I4/m Zr5Te4(110) on Ia-3d Y3Al5O12(110) / ML-r2SCAN+rVV10 with HSE06 band edges (remark: this method failed a lab check) / ΦBp: 4.66 eV
fcc palladium (110) contact to orthorhombic scandium(III) sulfide (001), fit 2 / ML-r2SCAN+rVV10 with HSE06 band edges (remark: this method failed a lab check) / ΦBp: 1.43 eV